Machine-learning estimates, not calculations

We ran estimated DFT-HSE06 on Au migration by the interstitial mechanism in ZrO2 in P42/nmc (tetragonal, charge +3) and found that its migration barrier is 2.07 eV.

When migration of the bismuth interstitial in ordered ferroelectric HfZrO4 (+1 charge state) is calculated with ML-predicted DFT-r2SCAN, the migration barrier is 1.32 eV.

When migration of the cobalt interstitial in hexagonal BN (neutral) is calculated with ML-DFT-r2SCAN, the migration barrier is 0.17 eV.

We ran surrogate DFT-r2SCAN on migration of the I_Te–V_Te pair in zincblende ZnTe (+3 charge state) and found that its migration barrier is 1.58 eV.

When migration of the bromine interstitial in α-quartz SiO2 (+1 charge state) is calculated with ML-estimated DFT-r2SCAN, the migration barrier is 0.51 eV.

When migration of the F_Ti–V_Ti pair in rocksalt TiN is calculated with ML-DFT-r2SCAN, the migration barrier is 3.39 eV.

When C migration by the vacancy mechanism in GeO2 in P3121 (α-quartz, on O's site, paired with a vacancy of O, charge 0) is calculated with estimated DFT-HSE06, the migration barrier is 3.1 eV.

We ran surrogate DFT-HSE06 on migration of the silicon interstitial in zincblende GaP (+4 charge state) and found that its migration barrier is 2.04 eV.

When Mn migration by the interstitial mechanism in GaSb in F-43m (zinc-blende, charge +2) is calculated with ML-DFT-r2SCAN, the migration barrier is 0.63 eV.

When migration of the tantalum interstitial in θ-Al2O3 (+3 charge state) is calculated with surrogate DFT-r2SCAN, the migration barrier is 1.65 eV.

We ran surrogate DFT-r2SCAN on migration of the vanadium interstitial in anatase TiO2 (+3 charge state) and found that its migration barrier is 1.18 eV.

We ran estimated DFT-r2SCAN on migration of the S_O–V_O pair in hexagonal La2O3 (-2 charge state) and found that its migration barrier is 2.87 eV.

We ran estimated DFT-r2SCAN on migration of the bromine interstitial in diamond-cubic Si (-1 charge state) and found that its migration barrier is 1.07 eV.

We ran surrogate DFT-HSE06 on Mo migration by the interstitial mechanism in Y3Al5O12 in Ia-3d (garnet, charge +3) and found that its migration barrier is 1.39 eV.

We ran surrogate DFT-r2SCAN on migration of the niobium interstitial in orthorhombic Si2N2O (+2 charge state) and found that its migration barrier is 0.88 eV.

We ran ML-predicted DFT-r2SCAN on migration of the H_N–V_N pair in WC-type TaN and found that its migration barrier is 3.09 eV.

We ran ML-DFT-r2SCAN on P migration by the interstitial mechanism in AlN in P63mc (wurtzite, charge +1) and found that its migration barrier is 1.16 eV.

We ran estimated DFT-r2SCAN on migration of the carbon interstitial in rhombohedral YOF (neutral) and found that its migration barrier is 1.82 eV.

We ran ML-predicted DFT-r2SCAN on S migration by the vacancy mechanism in CdTe in F-43m (zinc-blende, on Te's site, paired with a vacancy of Te, charge 0) and found that its migration barrier is 1.59 eV.

We ran ML-DFT-r2SCAN on migration of the S_Si–V_Si pair in C54 TiSi2 and found that its migration barrier is 0.98 eV.

We ran surrogate DFT-HSE06 on migration of the As_Si–V_Si pair in 3C-SiC (+3 charge state) and found that its migration barrier is 7.31 eV.

We ran ML-DFT-HSE06 on migration of the Se_O–V_O pair in wurtzite ZnO (+2 charge state) and found that its migration barrier is 1.89 eV.

When migration of the Ba_Ge–V_Ge pair in diamond-cubic Ge (-4 charge state) is calculated with ML-estimated DFT-r2SCAN, the migration barrier is 2.31 eV.

We ran ML-DFT-r2SCAN on migration of the copper interstitial in rocksalt MgO (-1 charge state) and found that its migration barrier is 0.87 eV.

When migration of the ruthenium interstitial in zincblende AlAs (neutral) is calculated with ML-estimated DFT-r2SCAN, the migration barrier is 1.08 eV.

We ran ML-estimated DFT-r2SCAN on migration of the copper interstitial in bixbyite Sc2O3 (+1 charge state) and found that its migration barrier is 0.89 eV.

When migration of the Lu_Y–V_Y pair in bixbyite Y2O3 (-3 charge state) is calculated with ML-predicted DFT-r2SCAN, the migration barrier is 2.93 eV.

When migration of the tantalum interstitial in ordered zincblende SiGe (+2 charge state) is calculated with ML-DFT-HSE06, the migration barrier is 2.27 eV.

We ran ML-DFT-r2SCAN on migration of the iron interstitial in β-Si3N4 (+3 charge state) and found that its migration barrier is 0.25 eV.

When migration of the boron interstitial in diamond-cubic C (-2 charge state) is calculated with ML-predicted DFT-r2SCAN, the migration barrier is 2.92 eV.

We ran estimated DFT-r2SCAN on migration of the molybdenum interstitial in wurtzite BeO (+2 charge state) and found that its migration barrier is 2.15 eV.

We ran ML-estimated DFT-HSE06 on migration of the calcium interstitial in ordered crystalline InGaZnO4 (+2 charge state) and found that its migration barrier is 1.13 eV.